Estimates, from a fitted model

For each compound: ML-estimated Debye temperature θ_D [K]; ML-estimated modulus of elasticity [GPa]; ML-estimated volume per atom [Å³]; ML-estimated heat of formation [eV/atom]
EuRhIn<sub>4</sub>Ge<sub>2</sub> (#123): 209 79 23 -0.49
Sb0.16As1.84Se3: 182 33 26 -0.16
Co<sub>1.2</sub>Fe<sub>1.8</sub>Te<sub>4</sub>: 226 75 21 -0.20
LaTl<sub>0.36</sub>Na<sub>0.04</sub>Te<sub>2</sub>: 168 52 33 -1.43
AuTaH<sub>9</sub>O<sub>3</sub>: 223 28 9.8 -0.59
K<sub>2</sub>TeAsO<sub>11</sub>: 253 31 16.4 -0.91
ScAl<sub>2</sub>Rh<sub>5</sub>: 397 240 14.2 -0.86
GdCuGe: 304 120 19.6 -0.70
TbSi12Pt4: 305 100 16.2 -0.48
C<sub>3</sub>Cr<sub>2</sub>Gd<sub>2</sub>: 380 170 13.7 -0.40
Mn<sub>0.85</sub>Zn<sub>0.15</sub>: 407 170 13.1 -0.06
TlTe<sub>0.8</sub>Se<sub>0.2</sub>: 117 31 32 -0.26
ZnGeB<sub>2</sub>P<sub>4</sub>: 585 210 15.6 -0.33
CsZrNO: 261 80 19.8 -2.09
Ni<sub>12</sub>Sc: 445 220 11.6 -0.17
DyFeCuGe<sub>2</sub> (#139): 330 140 16.5 -0.50
Ca2Cu0.92Ni0.08O3: 516 180 12.5 -2.47
RuGaYb: 235 110 18.1 -0.54
Al<sub>0.886</sub>Fe<sub>0.665</sub>Co<sub>0.285</sub>Si<sub>0.164</sub>: 566 250 12.4 -0.43
LaCo<sub>4</sub>Ni<sub>12</sub>: 403 200 12.2 -0.12
V<sub>2</sub>Se<sub>3</sub>: 289 100 18.6 -0.91
CoNiSb: 322 150 14.4 -0.17
TlSe<sub>2</sub>Be<sub>2</sub>: 211 56 20 -0.63
DyRh2Tl: 241 130 18.1 -0.59
LaAu<sub>4</sub>As<sub>12</sub>: 243 90 22 -0.22
CeGe3Pt: 254 120 19.8 -0.76
Yb0.9Lu0.1TlPd4: 212 110 17.4 -0.61
BaBi<sub>2</sub>: 142 45 37 -0.76
CeSn<sub>4</sub>: 202 69 27 -0.48
GaHfIr: 248 160 16.7 -0.86
Fe<sub>0.78</sub>Co<sub>0.22</sub>As: 402 200 13.8 -0.25
BaBi<sub>2</sub>Mg: 159 49 34 -0.74